Surrogate-model predictions

Q: What does ML-DFT-HSE06 give for S on O's site next to Sn on Zn's site in wurtzite ZnO in P63mc?
A: The E$_b$ (energy released on pairing) for neutral pair from neutral constituents is -0.01 eV.